ML estimates for known or invented materials (not simulated directly)

We ran ML-r2SCAN meta-GGA on Co0.74B0.1P0.16 glass (remark: a learned potential made the glass) and found that its energy of formation is -0.08 eV per atom.
When amorphous SiZrScOxNy (Si:Zr:Sc = 84:9:7, O:N = 46:54) is calculated with ML-r2SCAN+rVV10 (remark: a learned potential made the glass), the energy of formation is -1.97 eV per atom.
When amorphous Ge0.09Sb0.33S0.58 is calculated with ML-r2SCAN+rVV10 (remark: a learned potential made the glass), the energy of formation is -0.20 eV per atom.
We ran ML-r2SCAN+rVV10 on amorphous Ge0.12As0.21Se0.67 (remark: a learned potential made the glass) and found that its energy of formation is -0.08 eV per atom.
We ran ML-r2SCAN+rVV10 on amorphous Si–C–N–H (13 at.% Si, 31 at.% C, 38 at.% N and 18 at.% H, mass density 2.138 g cm⁻³) (remark: a learned potential made the glass) and found that its energy of formation is -0.38 eV per atom.
When Fe0.66Ga0.13P0.21 glass is calculated with ML-r2SCAN meta-GGA (remark: a learned potential made the glass), the energy of formation is -0.11 eV per atom.
We ran ML-r2SCAN+rVV10 on amorphous La0.43Se0.57 (remark: a learned potential made the glass) and found that its energy of formation is -2.03 eV per atom.
We ran ML-r2SCAN meta-GGA on amorphous Fe64Ni17Y15Zr4 (remark: a learned potential made the glass) and found that its energy of formation is 0.05 eV per atom.
We ran ML-r2SCAN+rVV10 on amorphous Nb0.38Si0.52O0.1 (mass density 2.454 g cm⁻³) (remark: a learned potential made the glass) and found that its energy of formation is -0.39 eV per atom.
When amorphous Co0.23Si0.59O0.06H0.12 (mass density 2.374 g cm⁻³) is calculated with ML-r2SCAN+rVV10 (remark: a learned potential made the glass), the energy of formation is -0.19 eV per atom.
We ran ML-r2SCAN+rVV10 on amorphous Ti0.92Si0.08O2 (remark: a learned potential made the glass) and found that its energy of formation is -3.26 eV per atom.
We ran ML-r2SCAN+rVV10 on amorphous Co38Ge17Te32Se13 (remark: a learned potential made the glass) and found that its energy of formation is -0.05 eV per atom.
When amorphous W0.14Te0.6S0.26 is calculated with ML-r2SCAN+rVV10 (remark: a learned potential made the glass), the energy of formation is -0.05 eV per atom.
We ran ML-r2SCAN+rVV10 on amorphous P94Hf6 oxide (remark: a learned potential made the glass) and found that its energy of formation is -2.30 eV per atom.
When amorphous Al55H26C14N5 at 1.951 g/cm³ is calculated with ML-r2SCAN+rVV10 (remark: a learned potential made the glass), the energy of formation is -0.12 eV per atom.
When amorphous Lu0.73B0.16Ti0.11O1.555 is calculated with ML-r2SCAN+rVV10 (remark: a learned potential made the glass), the energy of formation is -3.54 eV per atom.